Values estimated by a neural network for possibly hypothetical materials

C4H6CdN8S2 (P21/c) by ML-r²SCAN+rVV10 -> energy of formation 0.01 eV per atom
LiVS2 (P31m) by ML-r²SCAN+rVV10 -> energy of formation -1.36 eV per atom
CsKH2Li12Si4O16 (#87) by ML-r2SCAN meta-GGA -> energy of formation -2.43 eV per atom
SrMgO3 (Pm-3m) by ML-r²SCAN+U -> energy of formation -2.34 eV per atom